ML estimates (not simulated directly)

ML-r2SCAN predicts that Fe7Mn2C3 (space group Pmma) has an elastic constant (C44) of 82.5 GPa.

ML-r2SCAN predicts that Au3Pd14In3Cr2 (space group Fm-3m) has an elastic constant (C44) of 66.6 GPa.

ML-r2SCAN gives Na2V11Si6Rh3O45 (space group Pm) an elastic constant (C44) of 39.6 GPa.

ML-r²SCAN+rVV10 gives stannite-type ZnCu2GeTe4 an elastic constant (C44) of 34.4 GPa.

ML-r2SCAN predicts that YNdGe (space group I4/mmm) has an elastic constant (C44) of 35.2 GPa.

ML-r2SCAN gives Mg7Zn4 (space group P-6m2) an elastic constant (C44) of 30.5 GPa.

ML-r2SCAN predicts that Y2Al5Co5NiPb4 (space group C2/m) has an elastic constant (C44) of 46.8 GPa.

ML-r2SCAN gives Zn3Au4Pd (space group I4/mmm) an elastic constant (C44) of 51.3 GPa.

ML-r2SCAN predicts that GaTi5P2 (space group I4/mcm) has an elastic constant (C44) of 99.4 GPa.

ML-r2SCAN gives Pt2YSb2 (space group C2/m) an elastic constant (C44) of 30.9 GPa.

ML-r2SCAN gives Ti8Ga3Pt (space group P4/mmm) an elastic constant (C44) of 100.1 GPa.

ML-r2SCAN predicts that Zn4YBa5 (space group P21212) has an elastic constant (C44) of 12.4 GPa.

ML-r2SCAN predicts that UPtAgAl (space group F-43m) has an elastic constant (C44) of 26.7 GPa.

ML-r2SCAN predicts that TiMn5Fe6N11 (space group Cmc21) has an elastic constant (C44) of 56.7 GPa.

ML-r2SCAN gives Hf2YSi2 (space group P4/mbm) an elastic constant (C44) of 99.0 GPa.

ML-r2SCAN gives Cu6Ca9Li4Ba6P15 (space group P3) an elastic constant (C44) of 31.9 GPa.

ML-r2SCAN gives Pt4RhLa7 (space group Cm) an elastic constant (C44) of 16.8 GPa.

ML-r2SCAN predicts that Sc4SiSeTe2 (space group P2/m) has an elastic constant (C44) of 56.6 GPa.

ML-r2SCAN predicts that Al15Y4Gd (space group R-3m) has an elastic constant (C44) of 66.0 GPa.

ML-r2SCAN predicts that RhPtIr7Fe7 (space group I4/mmm) has an elastic constant (C44) of 164.5 GPa.

ML-r²SCAN+rVV10 predicts that C10H19Br2N3 (space group P21) has an elastic constant (C44) of 4.5 GPa.

ML-r²SCAN+rVV10 gives GaBa2As (space group Amm2) an elastic constant (C44) of 14.9 GPa.

ML-r2SCAN predicts that GaPd4Sn2Sb (space group R-3m) has an elastic constant (C44) of 26.0 GPa.

ML-r²SCAN+rVV10 gives GaIn3Zn3Tl2Te9S3 (space group C2/c) an elastic constant (C44) of 12.9 GPa.